Machine-learning estimates, not calculations

| Formula | Functional | Work of separation (WoS) [J m⁻²] |
|---|---|---|
| hexagonal Zn(0001) on trigonal Ta2N(0001) | ML-r2SCAN+rVV10 | 3.47 |